Surrogate-model predictions for real and hypothetical materials (not simulated directly):

ML-r2SCAN predicts that Ac₃TlO₆ (space group R-3) has a predicted band-gap energy of 2.28 eV. ML-r2SCANh gives Ac2Cr3P3O16 (space group Cc) a predicted band-gap energy of 1.84 eV.